crystal & symmetry & system & theory & remark & result \\
\hline
(101) PdNi surface & P4/nmm & - & an ML model of the study of adsorption in HSE06+D4 (starting from r²SCAN's structures) & - & adsorption energy of H by HSE06+D4 -0.6 eV \\
junction between In$_{0.4375}$Al$_{0.125}$Ga$_{0.4375}$As and In$_{0.125}$Al$_{0.875}$As$_{0.1875}$Sb$_{0.8125}$, pseudomorphic on InP(001) & - & - & ML-HSE06 + SOC & this method failed a lab check & electron barrier from the first layer into the second 0.7 eV \\
SnCoYO$_6$ & Cc & - & ML-HSE06 & - & predicted band gap 2.2 eV \\
SiSn$_2$Ge$_2$Ru$_8$W$_{13}$ & I4/mmm & - & ML-r2SCAN & - & bulk modulus 277 GPa \\
amorphous Ca$_2$Nb$_2$O$_7$ on top of 4H-SiC & - & - & ML-r²SCAN with hybrid band edges & a learned potential made the glass; this method failed a lab check & electron barrier -0.3 eV \\
(102) Ag$_2$RuV surface & P4/nmm & - & ML-RPBE & - & adsorption energy of CO by RPBE -1.4 eV \\
Ru(0001) contact to ML phosphorene & - & - & ML-r²SCAN+rVV10 with HSE06 band edges & this method failed a lab check & electron barrier 0.5 eV \\
amorphous Ge29As11Se54Te6 & - & - & ML-r²SCAN+rVV10 & a learned potential made the glass & formation energy -0.1 eV/atom \\
CrV$_4$Ti & P4/mmm & interchange of one Cr atom and one Ti atom, charge: 0 & ML-r2SCAN & - & energy to exchange two nearby atoms -0.1 eV \\
W$_4$NiGa$_{11}$Nd$_3$ & P$\bar{3}$m1 & - & ML-r2SCAN & - & bulk modulus 126 GPa \\
a-Ga$_2$O$_3$–ZnO (43.9 mol% Ga$_2$O$_3$, 56.1 mol% ZnO) & - & - & ML-r²SCAN+rVV10 & a learned potential made the glass & density 5.3 g/cm³ \\
a-Ni$_{15}$Si$_{67}$C$_{11}$N$_7$ (at.%, density 2.131 g/cm³) & - & - & ML-r²SCAN+rVV10 & a learned potential made the glass & Young's modulus 110 GPa \\
(103) ZnPd$_2$ surface & I4/mmm & - & ML-LDA & - & surface energy 1.8 J/m2 \\
MoScSr$_2$O$_6$ & P2$_1$/c & - & ML-r²SCAN+U & - & energy of formation -3.1 eV/atom \\
a-In$_9$Si$_{10}$Te$_{65}$S$_{16}$ (at.%) & - & - & ML-r2SCAN & a learned potential made the glass & static dielectric constant 23 \\
SrBa3Pb2Sn2Po6Te2 & Fmmm & - & ML-r2SCAN & - & bulk modulus 32 GPa \\
Ru$_2$VSc & P4/mmm & - & ML-r2SCAN & - & plasma frequency 4.0 eV \\
a-SiO$_2$–La$_2$O$_3$–SrO (47.6 mol% SiO$_2$, 22 mol% La$_2$O$_3$, 30.5 mol% SrO) & - & - & ML-HSE06 & a learned potential made the glass & predicted gap with tail states 5.4 eV \\
gold & Fm$\bar{3}$m & platinum dissolved at low concentration & ML-r2SCAN & - & heat of solution from its element 0.0 eV \\
(100) PbPt$_2$SnCe$_2$O$_{12}$ surface & P2/m & - & ML-r²SCAN+rVV10 & - & ionization energy 6.4 eV \\
Cu$_3$Lu in contact with amorphous SiO$_2$ & - & - & ML-r2SCAN & a learned potential made the glass; this method failed a lab check & effective work function 3.6 eV \\
HfSnF$_6$ & Fm$\bar{3}$m & - & ML-r²SCAN+U & - & hole mass 1.1 m_e \\
NaCdAs & P63mc & (10-13) surface & ML-r2SCAN & - & ionization energy 3.5 eV \\
MnGdSbO & P4/nmm & - & ML-r²SCAN and HSE06 & - & electronic permittivity 9 \\